Surrogate-model predictions for materials that may not exist:

[ML-GGA-PBEsol] rhombohedral Zr₃C₂ in R-3m, rhombohedral: E_f = -0.78 eV/atom
[ML-r²SCAN] (211) cubic Mn₆Pt₁₃Sn₄ surface in Im-3m, cubic: γ_surf = 1.49 J/m²
[ML-r²SCAN+rVV10 with HSE06 band edges] Pm-3m KTaO3(110) on I-42d AgGaSe2(110): valence band lineup (KTaO₃ measured from AgGaSe₂) = -2.82 eV
[ML-HSE06 with spin–orbit coupling] InAs0.5625P0.4375/In0.5625Al0.4375As on GaSb(001) (remark: this method failed a lab check): valence band lineup (InAs₀.₅₆₂₅P₀.₄₃₇₅ measured from In₀.₅₆₂₅Al₀.₄₃₇₅As) = -0.01 eV